Estimated by a model fitted to DFT

Fd-3m Bi2Ru2O7(100) on Fm-3m Pd(111) | ML-r²SCAN+rVV10 | work of separation 1.75 J/m^2
SrBi2Ta2O9(100)/tetragonal BaTiO3(100) interface | ML-r²SCAN+rVV10 | work of separation 1.66 J/m^2
Fd-3m YNi2(111) on P63/mmc Al5C3N(0001) | ML-r²SCAN+rVV10 (remark: this method failed a lab check: work of separation) | work of separation 2.1 J/m^2
Al(111) on ZrC(110) (rock salt structure) | ML-r²SCAN+rVV10 (remark: this method has passed no lab check, and failed one on pairs that react) | work of separation 3.78 J/m^2
F-43m ZnTe(110) on I4/mcm RbN3(001) | ML-r²SCAN+rVV10 | work of separation 0.51 J/m^2
Zr5Si3(10-10)/TaNi2(001) interface | ML-r²SCAN+rVV10 | work of separation 4.44 J/m^2
Tl(0001)/YSi(010) interface | ML-r²SCAN+rVV10 | work of separation 1.35 J/m^2
TiAl(110)/ScRh3(100) interface | ML-r²SCAN+rVV10 | work of separation 6.48 J/m^2
InGaP2(100) [zincblende (110)]/KMgF3(100) interface | ML-r²SCAN+rVV10 | work of separation 0.43 J/m^2
Hf(10-11)/Ba3In2O6(001) interface | ML-r²SCAN+rVV10 (remark: this method failed a lab check: work of separation) | work of separation 2.34 J/m^2
Nb2Se3(10-1)/MgAg(100) interface | ML-r²SCAN+rVV10 | work of separation 1.29 J/m^2
ScS(100)/Sn(110) interface | ML-r²SCAN+rVV10 | work of separation 0.95 J/m^2